Within ML-r²SCAN, melt-quenched amorphous Ga26.4Ti11.3O62.3 (remark: a learned potential made the glass) is found to have a static dielectric constant of 15.
Sr3CaBeSi2P6 [P-1, no. 2] was studied in ML-r²SCANh (remark: without LO-TO splitting), where its highest zone-center phonon equals 566 cm⁻¹.